Bi2MoO6 (space group C2/c) | ML-PBEsol+U | highest polar longitudinal frequency: 884 cm-1
Ta3SbAs2O15 (space group Ama2) | ML-PBEsol+U | highest polar longitudinal frequency: 992 cm-1
CsKN2H4S2O6 (space group P-1) | ML-DFT-r2SCAN | highest polar longitudinal frequency: 3490 cm-1
Cs2SrTi2O6 (space group I4/mmm) | ML-DFT-r2SCAN | highest polar longitudinal frequency: 776 cm-1
Y2Pt2O7 (space group Fd-3m) | ML-DFT-r2SCAN | highest polar longitudinal frequency: 681 cm-1
Ag2MgSiO4 (space group I-42m) | ML-r2SCAN+rVV10 and r2SCAN | highest polar longitudinal frequency: 960 cm-1
La4CaO7 (space group C2/m) | ML-r2SCAN and HSE06 | highest polar longitudinal frequency: 582 cm-1
Rb2Mg2Te3 (space group Ia-3) | ML-r2SCAN+rVV10 and r2SCAN | highest polar longitudinal frequency: 294 cm-1
dipotassium diselenide (space group Cm) | ML-r2SCAN and r2SCAN+rVV10 | highest polar longitudinal frequency: 216 cm-1
Na3GaAs2 (space group Ibam) | ML-r2SCAN+rVV10 and r2SCAN | highest polar longitudinal frequency: 257 cm-1
BaNpO4 (space group Pbcm) | ML-r2SCAN+U and HSE06 | highest polar longitudinal frequency: 799 cm-1
Sr5Ti2N6 (space group P21/c) | ML-DFT-r2SCAN | highest polar longitudinal frequency: 798 cm-1
PaF5 (space group C2/c) | ML-r2SCAN+rVV10 and r2SCAN | highest polar longitudinal frequency: 661 cm-1
Mg3As2O6 (space group Pbam) | ML-DFT-r2SCAN | highest polar longitudinal frequency: 847 cm-1
RhOI2 (space group C2/m) | ML-r2SCAN+rVV10 and r2SCAN | highest polar longitudinal frequency: 620 cm-1
Ca4Co3O3(FeO3)3(CO3) (space group P63) | ML-r2SCAN+U and HSE06 | highest polar longitudinal frequency: 1370 cm-1
Tl2WO4 (space group C2/m) | ML-DFT-r2SCAN | highest polar longitudinal frequency: 925 cm-1
Be2V6ZnO18 (space group P43212) | ML-r2SCAN+U and HSE06 | highest polar longitudinal frequency: 1112 cm-1
tricesium antimonide (space group P63/mmc) | ML-r2SCAN+rVV10 and r2SCAN | highest polar longitudinal frequency: 120 cm-1
CsInTe2 (space group I4/mcm) | ML-r2SCAN and r2SCAN+rVV10 | highest polar longitudinal frequency: 181 cm-1
BaMn2V2O8 (space group I41/acd) | ML-r2SCAN+U and HSE06 | highest polar longitudinal frequency: 905 cm-1
PbMoF5 (space group Aea2) | ML-DFT-r2SCAN | highest polar longitudinal frequency: 571 cm-1
Sr3HfTi2O9 (space group P-3m1) | ML-r2SCAN+U and HSE06 | highest polar longitudinal frequency: 804 cm-1
Li2Ag2GeS4 (space group Fddd) | ML-DFT-r2SCAN | highest polar longitudinal frequency: 430 cm-1